Estimates for ideal, clean interfaces

compound	theory	remark	work of separation [J/m²]
cubic PbSe(110)/tetragonal BaTiO3(210)	ML-r2SCAN+rVV10	-	0.87
I4/mcm Fe2B(001) on Pm-3m LaZn(100)	ML-r2SCAN+rVV10	-	3.59
cubic V3Sn(100)/α-GaGeTe(0001)	ML-r2SCAN+rVV10	this method failed a lab check: work of separation	1.33
fcc Ag(100)/tetragonal Nb5Te4(110)	ML-r2SCAN+rVV10	-	1.09
cubic LaZn(100)/hexagonal Sr(10-10)	ML-r2SCAN+rVV10	-	1.42
P-3m1 Ta2C(10-10) on R-3m RbHoS2(0001)	ML-r2SCAN+rVV10	this method failed a lab check: work of separation	0.4
cubic Nb3Ge(111)/orthorhombic Y4C5(010)	ML-r2SCAN+rVV10	-	4.22
hexagonal NiSb(0001)/cubic MgAu(111)	ML-r2SCAN+rVV10	-	2.44